Estimated by a model fitted to DFT

hexagonal terbium(10-11)/hexagonal scandium diboride (10-11) was studied in estimated r2SCAN+rVV10, where its work of separation (WoS) equals 2.69 J m⁻².